Estimated by a model fitted to DFT

| compound | symmetry | system | theory | remark | result |
|---|---|---|---|---|---|
| 4H-SiC | - | nearest-neighbor pair of a Cl atom occupying a C site and Al replacing a Si atom | ML-predicted HSE06 | shallow levels aren't counted | thermodynamic charge transition level (0/-1) from the valence band 2.94 eV |
| α-quartz SiO2 | P3221 | Fe at a Si site paired with a Cr_i interstitial | ML-estimated HSE06 | shallow levels aren't counted | (0/-1) level measured from the valence band maximum 6.03 eV |
| monoclinic HfO2 | - | Co_i-O_i complex | estimated HSE06 | shallow levels aren't counted | +3/+2 level relative to the VBM 1.38 eV |
| zinc-blende GaAs | - | first-neighbour pair formed by substitutional Re on the Ga site and Ti at a site normally held by Ga | ML-HSE06 | shallow levels aren't counted | ε(+2/+1) referenced to the valence band edge 0.31 eV |